Task: estimate the ML-r²SCAN result for AgCa<sub>2</sub>AlS<sub>4</sub> (space group I-42m, #121).
Answer: bulk modulus 55 GPa